# Values estimated by a neural network (not calculations)

Within ML-r2SCAN, the interface between PdGa and SiGe (001) is found to have an interface energy of 0.87 J/m².
Within ML-r2SCAN+rVV10, WS2 in bilayer form (remark: this method failed a lab check) is found to have a work of separation of 0.344 J/m².
Within ML-r2SCAN+rVV10, Ta2Cr4MoSe14 [I4/mmm] is found to have a plasma frequency of 1.05 eV.
Within ML-r2SCAN+rVV10 with HSE06 band edges, P42/nmc ZrO2(101) on Pmn21 AgCd2GaS4(110) is found to have a valence offset (film less substrate) of -2.00 eV.
A V_O^0 center in RbHf2(AsO4)3 [C2/c, no. 15] (O-rich growth conditions) was studied in ML-PBEsol, where its formation energy equals 2.28 eV.
Within ML-r2SCAN, Mn2O(PO4) [C2/c, no. 15] is found to have a hole mass of 3.21 m_e.
Within ML-r2SCAN, Co alloyed with La (T = 850 K) is found to have a free energy of segregation to grain boundaries of -1.96 eV.
tetragonal PbF4 (001) with a tetragonal Pb2ZrTiO6 (110) [perovskite (100)] overlayer was studied in ML-r2SCAN+rVV10 (remark: this method failed a lab check), where its work of separation equals 1.11 J/m².